Estimates, from a fitted model

Columns: ML-estimated ΔH_f [eV/atom]; ML-estimated rigidity modulus [GPa]; ML-estimated Debye temperature [K]; ML-estimated thermal expansion coefficient [10⁻⁶ K⁻¹]; ML-estimated room-temperature thermal conductivity [W/mK]
Rb₂H₂SeO₅ = -1.41, 9.3, 216, 36.7, 0.92
K₃CoB₅F₂₀ = -3.04, 12.1, 287, 24.7, 1.86
La₄Gd₃H₃O₉ = -3.15, 56, 354, 10.8, 2.04
NiIr₁₃ = 0.03, 190, 388, 6.9, 74
NbSi₁.₇Cu₀.₃ = -0.54, 118, 587, 9.1, 19.5
ZrSiW2 = -0.45, 126, 393, 6.5, 16.2
Mo3As2O6 = -1.64, 52, 382, 7.8, 5.7
N2Na8Te = -0.38, 18.3, 309, 29.8, 1.81
Ho₅Tl₃ = -0.48, 26.7, 170, 14.2, 3.57
Ta₅Ge₃ = -0.40, 102, 346, 8.5, 9.7
NaZn₂NO₄ = -1.23, 20.2, 324, 21.7, 1.82
LiScPF₉ = -3.40, 18.3, 362, 16.6, 2.21
LuMo₆Se₈ = -0.76, 35.9, 250, 12.5, 1.42
SeAu2Br2O = -0.22, 8.0, 113, 24.0, 0.69
Er₂OF₄ = -4.26, 56, 361, 13.9, 2.62
Sr₂NiF₆ = -3.53, 38.7, 394, 17.5, 2.55
CsEu₂ = -0.02, 4.03, 86.3, 38.6, 1.01
Yb₂Te₂O₉ = -2.27, 58, 385, 7.7, 4.28
Ho₂Te₃ = -1.56, 24.7, 193, 12.2, 1.36
Ca₆Ti₄Nd₂O₁₇ = -3.50, 81, 560, 11.3, 1.67
Tl3Sb2Br9 = -0.77, 7.6, 120, 30.5, 0.350
TlMg2F5 = -3.28, 31.2, 338, 17.5, 2.17
SmCu₂₁Sn₉Pt₅Si₃ = -0.26, 45.4, 268, 15.2, 23.8
SrTiF6 = -3.83, 26.4, 341, 10.8, 2.02
SrTl3 = -0.33, 14.2, 130, 25.0, 26.6
KTaAg₆O₆ = -1.07, 17.9, 193, 15.8, 0.72
TbTc = -0.12, 32.1, 202, 8.4, 15.2
H₄Cl₂O₃ = -0.42, 5.2, 218, 39.7, 1.52
RePtO₄ = -1.17, 75, 363, 5.4, 24.4
Li₅Te₂Br = -1.30, 15.8, 247, 29.3, 1.76
GeH₄Mo₂O₁₄Te₂ = -1.47, 21.1, 307, 17.8, 1.31
Lu₃FeO₆ = -3.33, 73, 404, 8.1, 5.1